{"compound": "orthorhombic Ge₃O₃N₂", "space_group": "Cmcm, no. 63", "system": "N/O site exchange, charge: 0", "method": "ML-r²SCAN", "defect formation energy E_form of a closely spaced antisite pair [eV]": 0.95}
{"compound": "orthorhombic La₃Cu₅", "space_group": "Cmcm, no. 63", "system": "La/Cu site exchange, charge: 0", "method": "ML-r²SCAN", "defect formation energy E_form of a closely spaced antisite pair [eV]": 1.94}
{"compound": "Pd21Ge8", "space_group": "I41/a", "system": "Ge and Pd on each other's sites, charge: 0", "method": "ML-r²SCAN", "defect formation energy E_form of a closely spaced antisite pair [eV]": 1.65}
{"compound": "trigonal Fe₃₁Cr₁₂", "space_group": "P321, no. 150", "system": "Fe/Cr site exchange, charge: 0", "method": "ML-r²SCAN", "defect formation energy E_form of a closely spaced antisite pair [eV]": -0.33}
{"compound": "tetragonal RuIrO₄", "space_group": "I4₁md, no. 109", "system": "Ir/Ru site exchange, charge: 0", "method": "ML-r²SCAN", "defect formation energy E_form of a closely spaced antisite pair [eV]": 0.02}
{"compound": "orthorhombic Zn₃Co₅", "space_group": "Pbam, no. 55", "system": "Co/Zn site exchange, charge: 0", "method": "ML-r²SCAN", "defect formation energy E_form of a closely spaced antisite pair [eV]": -0.06}
{"compound": "monoclinic AgInTeS", "space_group": "Cc, no. 9", "system": "Ag/In site exchange, charge: 0", "method": "ML-r2SCAN+rVV10", "defect formation energy E_form of a closely spaced antisite pair [eV]": 1.05}
{"compound": "orthorhombic K₅InS₄", "space_group": "Pbca, no. 61", "system": "S/In site exchange, charge: 0", "method": "ML-r²SCAN", "defect formation energy E_form of a closely spaced antisite pair [eV]": 3.76}
{"compound": "Lu4Ge2S5O5", "space_group": "P21/c", "system": "Lu and Ge on each other's sites, charge: 0", "method": "ML-r2SCAN+U", "defect formation energy E_form of a closely spaced antisite pair [eV]": 3.49}
{"compound": "monoclinic N₂Ba₃", "space_group": "P2₁/m, no. 11", "system": "N/Ba site exchange, charge: 0", "method": "ML-r2SCAN+rVV10", "defect formation energy E_form of a closely spaced antisite pair [eV]": 4.52}
{"compound": "orthorhombic CsSmMnSe₃", "space_group": "Cmcm, no. 63", "system": "Sm/Cs site exchange, charge: 0", "method": "ML-r²SCAN", "defect formation energy E_form of a closely spaced antisite pair [eV]": 2.96}
{"compound": "triclinic H₂₆C₁₇N₄O₈", "space_group": "P1̄, no. 2", "system": "H/C site exchange, charge: 0", "method": "ML-r²SCAN", "defect formation energy E_form of a closely spaced antisite pair [eV]": 0.52}
{"compound": "orthorhombic PdAu₅", "space_group": "Cmmm, no. 65", "system": "Au/Pd site exchange, charge: 0", "method": "ML-r²SCAN", "defect formation energy E_form of a closely spaced antisite pair [eV]": 0.14}
{"compound": "orthorhombic Zr₆Zn₅Sn", "space_group": "Immm, no. 71", "system": "Zr/Sn site exchange, charge: 0", "method": "ML-r²SCAN", "defect formation energy E_form of a closely spaced antisite pair [eV]": 1.13}
{"compound": "orthorhombic lanthanum zirconium oxide (La₂Zr₂O₇)", "space_group": "Cmc2₁, no. 36", "system": "Zr/La site exchange, charge: 0", "method": "ML-r²SCAN", "defect formation energy E_form of a closely spaced antisite pair [eV]": 1.40}
{"compound": "FrSn2Cl5", "space_group": "I4/mcm", "system": "Fr and Sn on each other's sites, charge: 0", "method": "ML-r2SCAN+rVV10", "defect formation energy E_form of a closely spaced antisite pair [eV]": 0.48}